The following values are all machine-learning estimates of the named functional's results, rather than calculations or measurements. Some random noise has been added.

Within ML-predicted HSE06, the full dissociation energy (cost of separating the cluster into a vacancy and individual dopants, all neutral) for the P2V complex in diamond cubic silicon (Fd$\bar{3}$m, #227) comes to 3.5 eV.
For a vacancy–Ru defect pair ($\mathrm{Va_{Si}}$–$\mathrm{Ru_{Ge}}$) in zinc-blende SiGe (F$\bar{4}$3m, ordered alloy), ML-predicted HSE06 gives the binding energy E$_b$ (> 0 is attractive) for neutral pair from neutral constituents as about 2.02 eV.
ML-predicted HSE06 | a Re–B defect pair (Re(Ge)–Bᵢ) in Ge | complex binding energy for neutral defects (positive = bound) | 2.8 eV
ML-predicted HSE06 predicts the binding energy Eb (neutral defects, positive means attraction) for the (Pdᵢ–Coᵢ) defect complex in zinc-blende Si₀.₅Ge₀.₅ (F-43m, chemically ordered alloy) to be 1.12 eV.
Note that the ML-predicted HSE06 association energy (positive = bound) for neutral pair from neutral constituents for Re(Ge)–Zn(i) in Ge is about 2.08 eV.
At the ML-predicted HSE06 level, the pair binding energy (neutral defects, positive means attraction) for an oxygen–sulfur defect pair (O_i–S_Si) in diamond cubic elemental silicon (#227) is about 0.4 eV.
For the interstitial detachment energy (cost of moving the added interstitial far from the cluster, all species neutral) for the Ti_i defect trapped by the dopant-decorated vacancy Te3V in diamond cubic Si (Fd-3m), the ML-predicted HSE06 value is 1.3 eV.
The table lists the ML-predicted HSE06 binding energy (positive if they attract) (between neutral defects) for the Sr–Cd complex (Sr_{Si}–Cd_{Ge}) in zincblende SiGe (F-43m, #216, an ordered alloy) as 1.90 eV.
The ML-predicted HSE06 data give the incremental interstitial binding energy for a cluster of one Sn substituted next to a vacancy in diamond-cubic germanium (#227) after capturing interstitial Nb (remark: all defects neutral) as 2.9 eV.
The ML-predicted HSE06 functional places the Eb (positive means attraction) for neutral pair from neutral constituents for the Mn_i-Mo_i complex in germanium (Ge) at 1.79 eV.
The ML-predicted HSE06 functional places the E_bind for neutral pair from neutral constituents (positive means attraction) for a Pt–Ag defect pair (Pt_Si–Ag_Si) in zinc-blende SiGe (F-43m, alloy in an ordered configuration) at 0.2 eV.
Question: For substitutional Mo next to substitutional Si in α-germanium, what is the E$_b$ (energy cost of separating the pair) for neutral pair from neutral constituents in ML-predicted HSE06? Answer: about 0.66 eV.
We report the ML-predicted HSE06 capture energy (drop in energy on adding one neutral interstitial to the neutral cluster) for an interstitial B atom attached to the vacancy-dopant cluster Se2V in diamond cubic silicon as 3.8 eV.
